Crystal; Functional; Remark; Work of separation W_sep [J/m2]
face-centered cubic Al(111) grown on tetragonal InBi(001), coincidence cell 2; ML-r²SCAN+rVV10; this method failed a lab check; 0.66
Pm-3m ScRh3(100) on I41/amd WB(001); ML-r²SCAN+rVV10; this method failed a lab check; 5.01
trigonal ZrS2(0001) grown on scheelite-type SrZnF4(101); ML-r²SCAN+rVV10; this method failed a lab check; 0.34
CaMn2O4(001) [Cmcm] grown on marcasite-type NiSb2(010); ML-r²SCAN+rVV10; this method failed a lab check; 0.88
hexagonal CdSe(10-10) grown on trigonal Si3N4(10-10); ML-r²SCAN+rVV10; this method failed a lab check; 1.18
fcc Cu(100) grown on tetragonal TlAlF4(001); ML-r²SCAN+rVV10; this method failed a lab check; 0.38
Fd-3m NdPt2(100) on P63/mmc AgAlO2(10-10); ML-r²SCAN+rVV10; this method failed a lab check; 2.04
Fd-3m Ge(110) on Ia-3 In2O3(100); ML-r²SCAN+rVV10; this method failed a lab check; 1.78
orthorhombic Cu2SnTe3(010) grown on hexagonal MoTe2(0001); ML-r²SCAN+rVV10; this method failed a lab check; 0.23
tetragonal CdZnTe2(001) [zincblende (100)] grown on orthorhombic CaTiO3(001); ML-r²SCAN+rVV10; this method failed a lab check; 0.55
orthorhombic Cu3Sn(021) grown on monoclinic AlNbO4(20-1); ML-r²SCAN+rVV10; this method failed a lab check; 0.63
Fm-3m TiN(100) on Ia-3 AgSbF6(100); ML-r²SCAN+rVV10; this method failed a lab check; 1.93
trigonal Ti6O(0001) grown on cubic RuSi(100); ML-r²SCAN+rVV10; this method failed a lab check; 4.95
Fm-3m CoSi2(111) on I4/mmm ZrH2(101); ML-r²SCAN+rVV10; this method failed a lab check; 2.62
tetragonal InGaSb2(100) [zincblende (110)] grown on cubic Ge(110); ML-r²SCAN+rVV10; this method failed a lab check; 1.38
monoclinic La2Si2O7(011) grown on monoclinic BiO2(111); ML-r²SCAN+rVV10; this method failed a lab check; 1.13
rhombohedral CaCN2(01-12) grown on cubic Xe(100); ML-r²SCAN+rVV10; this method failed a lab check; 0.17
cubic FeCo(110) grown on cubic Si(110); ML-r²SCAN+rVV10; this method failed a lab check; 3.75
P-421c Pd4Se(110) on P-3m1 CaMg2Sb2(0001); ML-r²SCAN+rVV10; this method failed a lab check; 2.51
Fm-3m ZrC(100) on F-43m HfPdSn(100); ML-r²SCAN+rVV10; this method failed a lab check; 1.99
rhombohedral BiAlO3(11-20) grown on cubic ScAl3(100); ML-r²SCAN+rVV10; this method failed a lab check; 2.73
fcc Cu(111) grown on cubic BeSe(110); ML-r²SCAN+rVV10; this method failed a lab check; 0.92
trigonal HfTe2(0001) grown on cubic ZnGa2O4(100); ML-r²SCAN+rVV10; this method failed a lab check; 0.48
monoclinic MoTe2(001) grown on hexagonal MoSe2(0001), coincidence cell 2; ML-r²SCAN+rVV10; this method failed a lab check; 0.32